compound	space group	case	theory	remark	result
Ni23O48Sr7W	R-3m	-	ML-r2SCAN+U	-	estimated energy band gap 0.2 eV
ordered Mg0.5Hg0.5Se	P3m1	Li_Mg center	ML-DD-RSH-CAM	further charges may be stable	(+/0) level relative to the valence band maximum 0.1 eV
Ta2MoSeS5	Cm	-	ML-r2SCAN+rVV10	-	free-carrier plasma frequency 2.0 eV
(113) B5Fe4Li2 surface	Fmmm	-	ML-DFT-r2SCAN	-	electron work function 4.2 eV
LaCr4Zn8	I4/mmm	-	ML-DFT-r2SCAN	-	bulk elastic modulus 84 GPa
Au4NbReSi5Sr2	P3	-	ML-DFT-r2SCAN	-	intrinsic resistivity at 300 K 68 μΩ cm
Pt2IrGa	I4/mmm	-	ML-DFT-HSE06	-	estimated energy band gap 0.0 eV
(001) Ge8NiSc4 surface	Pmm2	-	ML-DFT-r2SCAN	-	electron work function 4.7 eV
amorphous SiO2–Na2O–P2O5 (81 mol% SiO2, 11.9 mol% Na2O, 7.1 mol% P2O5)	-	-	ML-r2SCAN+rVV10	a learned potential made the glass	elastic modulus (E) 53 GPa
Ge3TeS2	P3m1	(11-20) surface, from the bulk band edges	ML-DFT-HSE06	-	VBM depth below vacuum 4.8 eV
amorphous BO0.5N0.67	-	-	ML-DFT-r2SCAN	a learned potential made the glass	static k value 4.9
(100) Al3CsCu2O6 surface	P21/m	-	ML-DFT-r2SCAN	-	surface formation energy 0.5 J m⁻²
BaSnO3/Ba0.5Pb0.5SnO3 on SrHf0.75Ti0.25O3(001)	-	-	an ML model of a dielectric-dependent hybrid+SOC	this method failed a lab check	CBM of the second layer relative to the first layer 0.2 eV
PbHf0.5Ge0.5O3–La0.5Y0.5GaO3 heterointerface, (001) orientation, at the in-plane lattice constant of AgTa0.75Nb0.25O3	-	-	an ML model of a dielectric-dependent hybrid+SOC	this method failed a lab check	CBM of the second layer relative to the first layer 1.7 eV
(111) Li5MnS surface	P4/mmm	-	ML-DFT-r2SCAN	-	surface formation energy 0.5 J m⁻²
PPbSe4Tl	C222	-	ML-r2SCAN+rVV10	-	electron effective mass 0.4 mₑ
KRbTe4Tl2	I422	-	ML-DFT-HSE06	-	estimated energy band gap 0.8 eV
Sr(111) on B-ended HfB2(0001) (aluminium diboride structure)	-	-	ML-r2SCAN+rVV10	this method failed a lab check	ideal work of separation 3.4 J m⁻²
Ca2ScGaO5	Ima2	O vacancy	ML-DFT-HSE06	further charges may be stable	(+/0) level relative to the valence band maximum 4.1 eV
AlKLa2Se5	I4/mcm	-	ML-DFT-r2SCAN	-	electron effective mass 0.7 mₑ
ScTiRh2SbTe	P-4m2	Rh vacancy	ML-DD-RSH-CAM	further charges may be stable	(+/0) level relative to the valence band maximum 0.7 eV
CdCu2Se4Sr	I-4	-	ML-DFT-r2SCAN	without LO-TO splitting	highest optical phonon frequency at Γ 226 cm-1
B4CaMg	P6/mmm	-	ML-DFT-r2SCAN	-	E_form -0.2 eV per atom
amorphous Zn77Ge15Sn8 oxide	-	-	ML-r2SCAN+rVV10	a learned potential made the glass	ΔE_form -1.6 eV per atom